A fitted model's guesses for possibly hypothetical materials:

compound	symmetry	theory	electron effective mass [m_0]
monoclinic BiFO3S	P2_1/m, No. 11	ML-r²SCAN	0.97
tetragonal O8SnZr3	P-4m2, No. 115	ML-r²SCAN	0.91
orthorhombic F8K3Ti	Cmcm, No. 63	ML-r²SCAN	24.2
monoclinic GeHO5Sb	C2/c, No. 15	ML-r²SCAN	0.34